Surrogate-model predictions (not calculations).

Calculations on a Si₃Zr gate on a-SiO₂ with ML-r2SCAN meta-GGA (remark: a learned potential made the glass; this method failed a lab check) yield an effective gate work function φm,eff of 4.15 eV.